Estimates from a network trained on simulations for known or invented materials (not first-principles results)

ML-r²SCAN+rVV10 gives H5BNCl [C2/m] a bulk modulus K of 14 GPa.
ML-DFT-HSE06 predicts that silicon-antimony-selenium glass (16 at.% Si, 4 at.% Sb and 80 at.% Se) (remark: a learned potential made the glass) has a predicted band gap excluding tail states of 2.3 eV.
ML-r²SCAN+rVV10 gives C8H17N5O2 (201) [P-1] an E_vac − E_VBM of 5.6 eV.
ML-r²SCAN+rVV10 gives Mg3Bi3Te8Pd5 [F-43m] a shear modulus of 15 GPa.
ML-r²SCAN+rVV10 gives bilayer Li2WS4 (remark: this method failed a lab check) a separation energy per unit area of 0.18 J/m2.
ML-r²SCAN+rVV10 predicts that Ni(111)/rock salt-structured HfN(001) (remark: this method failed a lab check) has an interface separation energy of 3.7 J/m2.
an ML model of a dielectric-dependent hybrid + SOC gives the Sr0.5Ba0.5TiO3–PbTi0.5Sn0.5O3 heterointerface on LaScO3(001) (remark: this method failed a lab check) a conduction band offset (second layer relative to the first layer) of 0.4 eV.
ML-r²SCAN+U predicts that Mg(VO)2(AsO4)2·4H2O [Cc] has a predicted band gap of 2.2 eV.